Estimates for ideal, clean interfaces

IrGe(011) on FeB(001); ML-predicted r2SCAN+rVV10; work of separation 3.03 J/m²
WN(101̄0) on ThCl₄(001); ML-predicted r2SCAN+rVV10 (remark: this method failed a lab check: work of separation); work of separation 0.33 J/m²
GdVO₄(110) on cubic ZrO₂(110); ML-predicted r2SCAN+rVV10; work of separation 1.31 J/m²
ZrN(100) on BaSiO₃(001); ML-predicted r2SCAN+rVV10 (remark: this method failed a lab check: work of separation); work of separation 0.93 J/m²
TiAl(101)/molybdenum disilicide-type MoSi₂(101) interface; ML-predicted r2SCAN+rVV10 (remark: this method has passed no lab check, and failed one on pairs that react); work of separation 3.46 J/m²
MgCu₂(110) on Nb₃Si₂(110); ML-predicted r2SCAN+rVV10; work of separation 3.74 J/m²
Cu₂SnTe₃(101) on Bi₂Te₃(0001); ML-predicted r2SCAN+rVV10 (remark: this method failed a lab check: work of separation); work of separation 0.37 J/m²
Ibam Ti6Ge5(011) on R-3m La2GeI2(0001); ML-predicted r2SCAN+rVV10 (remark: this method failed a lab check: work of separation); work of separation 0.61 J/m²
AuZn(110) on FeRh(111); ML-predicted r2SCAN+rVV10; work of separation 2.82 J/m²
Fm-3m LaBi(100) on P42/mnm NiF2(100); ML-predicted r2SCAN+rVV10 (remark: this method failed a lab check: work of separation); work of separation 0.92 J/m²
Pm-3m TbMg(100) on R-3m KSmS2(10-14); ML-predicted r2SCAN+rVV10 (remark: this method failed a lab check: work of separation); work of separation 1.38 J/m²
R-3 NiTiO3(0001) on Fm-3m Na2Te(111); ML-predicted r2SCAN+rVV10; work of separation 1.51 J/m²